Approximate values from a learned model for materials that may not exist (not calculations):

According to ML-r2SCAN, Au2 Ca1 Ga3 (Immm) has a color coordinate L* of 85.5.
At the ML-r2SCAN level, Hg4 Na1 Pb9 Pd18 Tl1 (P6/mmm) shows a color coordinate L* of 80.5.
At the ML-r2SCAN level, Au6 Ca3 Cu1 Ni3 Y6 (Pmc21) shows a color coordinate L* of 79.1.
At the ML-r2SCAN level, Ba2Sc5Zn2Cu20 (P-1) shows a color coordinate L* of 79.2.
According to ML-r2SCAN, C2 V2 Yb1 (I4/mmm) has a color coordinate L* of 72.7.
At the ML-r2SCAN level, Ir4 Pt1 Zn3 (F-43m) shows a color coordinate L* of 82.8.
At the ML-r2SCAN level, Pt1 S2 Se1 Y4 (P2/m) shows a color coordinate L* of 60.8.
According to ML-r2SCAN, B2 Mo4 Si1 (Cmmm) has a color coordinate L* of 78.3.
At the ML-r2SCAN level, Fe3Pd2Li (P-4m2) shows a color coordinate L* of 80.8.
According to ML-r2SCAN, La6 N12 Sc1 Sr8 Y1 (P3m1) has a color coordinate L* of 53.8.
At the ML-r2SCAN level, Ag1 Hf2 Ni3 (Cm) shows a color coordinate L* of 76.1.
According to ML-r2SCAN, Pd1 Sc1 (P63mc) has a color coordinate L* of 71.9.
At the ML-r2SCAN level, N8 Ra2 Sc3 Ti18 V1 (Cmmm) shows a color coordinate L* of 75.1.
At the ML-r2SCAN level, Pt1 Zn1 Zr2 (Amm2) shows a color coordinate L* of 78.5.
At the ML-r2SCAN level, Ag2 La3 Rh2 Si4 (Immm) shows a color coordinate L* of 71.8.
At the ML-r2SCAN+rVV10 level, Ag3 Sb4 Sr2 Zn1 (P-4m2) shows a color coordinate L* of 71.9.